tetragonal Ti4VSi3 (I4/mcm, No. 140) / ML-r2SCAN meta-GGA / bulk modulus: 158 GPa
rhombohedral ZnGeO3 (R-3, No. 148), interstitial Li atom / an ML model of the study of a defect (r2SCAN, against HSE06's band edges) (remark: further charges may be stable) / defect's formation energy in mid-gap, under the growth that favours it: 0.18 eV
amorphous Si68La32 oxynitride with 26% N / ML-r2SCAN+rVV10 (remark: a learned potential made the glass) / density: 4.10 g/cm³
triclinic Sr4Li10Co6Te15 (P-1, No. 2) / ML-HSE06+D3 / formation energy: -0.95 eV per atom
monoclinic Rb2KIrF6 (C2/m, No. 12) / ML-r2SCAN meta-GGA / mean electron effective mass: 2.45 electron masses
tetragonal PbSnTe2 (P4/mmm, No. 123), migration of the Te vacancy, ion charge: -2, path: the easiest / ML-r2SCAN+rVV10 on a learned potential's paths / migration barrier: 1.06 eV
tetragonal SrTiTeO5 (P4/mmm, No. 123) / ML-r2SCAN meta-GGA / bulk modulus: 93 GPa
LiScGeO4 (Imma) / ML-r2SCAN+U / mean electron effective mass: 0.50 electron masses
tetragonal MgCd12Hg2Te15 (I-4, No. 82), (2 1 0) face / ML-r2SCAN meta-GGA / ionization potential: 5.51 eV
Rb3SbO4 (P2/c) / ML-r2SCAN meta-GGA / static dielectric constant: 10.2
amorphous SiO2/HfO2 with an oxide layer of Pm, at 10.9×10¹⁴ cations/cm² / ML-r2SCAN meta-GGA (remark: a learned potential made the glass; this method failed a lab check; the HfO2 is largely crystalline) / threshold shift: -0.546 V
monoclinic Sr2Nd2O7 (C2/c, No. 15), (1 1 -1) face / ML-r2SCAN meta-GGA / surface energy: 0.80 J/m²
monoclinic LiGdPtSn (C2/c, No. 15) / ML-r2SCAN+rVV10 / mean electron effective mass: 1.00 electron masses
triclinic CaVMoO6 (P1, No. 1) / ML-r2SCAN+U / predicted band gap: 1.20 eV
cubic CaCu2 (Fd-3m, No. 227) / ML-r2SCAN meta-GGA / plasma frequency: 5.38 eV
rhombohedral Mg3N2 (R-3c, No. 167), (01-12) face, from the bulk band edges / ML-HSE06 hybrid DFT / ionization potential: 4.91 eV
glassy As15Ge12Te36S37 / ML-r2SCAN+D3 (remark: a learned potential made the glass) / formation energy: -0.05 eV/atom
rhombohedral BaCa3Al8 (R3m, No. 160) / ML-r2SCAN meta-GGA / formation energy: -0.30 eV per atom
monoclinic AgNaGa2Si2Se2 (C2, No. 5), (1 2 -1) face / ML-r2SCAN+rVV10 / surface energy: 0.69 J/m²
amorphous In77Ga14Zn9 oxide / ML-r2SCAN+rVV10 (remark: a learned potential made the glass) / Young's modulus: 109 GPa
La3Ag3As4 (I-43d) / ML-r2SCAN meta-GGA / hole mass: 0.90 m_e
Cr2Cd2B2TeO10 (Cmce) / ML-r2SCAN meta-GGA / bulk modulus: 155 GPa
rhombohedral Ca4Te3S (R3m, No. 160) / ML-r2SCAN meta-GGA / electronic permittivity by r2SCAN: 3.79
monoclinic Na2PtMgSn2 (P21/m, No. 11), (1 0 -1) face / ML-RPBE / adsorption energy of CO by RPBE: -0.66 eV